Values estimated by a neural network for real and hypothetical materials

ML-r2SCAN on a learned potential's paths gives V_Al migration in Ta2AlN [P6_3/mmc, No. 194] (path: the easiest) an activation energy for migration of 0.68 eV.
ML-r2SCAN+rVV10 on a learned potential's paths gives S_i diffusion in Sc5S6 [C2/m, No. 12] (path: the easiest) an activation energy for migration of 0.66 eV.
ML-HSE06 on a learned potential's paths gives Zn migration by the interstitial mechanism in Zn2Zr3O8 [P4332] (charge: 2, path: the easiest) an activation energy for migration of 1.60 eV.
ML-r2SCAN+rVV10 on a learned potential's paths predicts that As_i diffusion in LaAl2As3 [Cmc2_1, No. 36] (path: the easiest) has an activation energy for migration of 0.56 eV.
ML-HSE06 on a learned potential's paths gives Ba_i diffusion in benitoite-type BaSnSi3O9 (ion charge: 2, path: the easiest) an activation energy for migration of 2.79 eV.
ML-r2SCAN on a learned potential's paths gives V_Ho migration in HoTaO4 [C2/c, No. 15] (ion charge: 3, path: the easiest) an activation energy for migration of 3.20 eV.
ML-HSE06 on a learned potential's paths predicts that Cu_i diffusion in BaCuPaS4 [P2_1/m, No. 11] (ion charge: 2, path: the easiest) has an activation energy for migration of 0.33 eV.
ML-r2SCAN on a learned potential's paths predicts that H migration by the vacancy mechanism in C11H19NO [P-1] (charge: 2, path: the easiest) has an activation energy for migration of 0.59 eV.